Surrogate-model predictions

Q: What does ML-estimated HSE06 give for a single Ti atom replacing Zr next to one Fe atom in an interstitial position in monoclinic ZrO2 [P21/c] (remark: shallow levels aren't counted)?
A: The transition level below conduction band (+2/+1) is 2.81 eV.

Q: What does ML-HSE06 give for the 0 state of Sb_i in zinc-blende CdTe?
A: The migration enthalpy is 0.56 eV.

Task: estimate the ML-r2SCAN result for Ge migration by the vacancy mechanism in SnO2 [P42/mnm] (rutile, on Sn's site, paired with a vacancy of Sn, charge -4).
Answer: diffusion barrier 2.28 eV

Q: What does ML-estimated DFT-HSE06 give for Be at an interstitial site next to vanadium at an interstitial site in Si?
A: The complex binding energy (energy released on pairing) for (Be_i-vanadium_i)^+ from Be_i^0 + vanadium_i^+ is 1.14 eV.

Task: estimate the ML-HSE06 result for the S_Ge-Cu_i complex in diamond-cubic Ge [Fd-3m].
Answer: binding energy at E_F = mid-gap 0.71 eV

Q: What does surrogate HSE06 give for a complex of Hf in place of one B atom and the B vacancy in BN [F-43m] (remark: shallow levels aren't counted)?
A: The CBM-referenced depth of ε(0/-1) is 3.24 eV.

Task: estimate the ML-estimated HSE06 result for the W_Mo-W_Mo pair in 2H-MoS2.
Answer: equilibrium binding energy at the conduction band's bottom -0.17 eV

Q: What does ML-predicted HSE06 give for a Ga atom at an interstitial site beside a Ga atom at an interstitial site in wurtzite GaN (remark: shallow levels aren't counted)?
A: The +1/0 level relative to the VBM is 2.83 eV.